| Compound | Symmetry | Theory | Spectral reflectance R(λ) at 633 nm [%] |
|---|---|---|---|
| YAl7Cu5IrPt9 | No. 111 | ML-r²SCAN | 60.2 |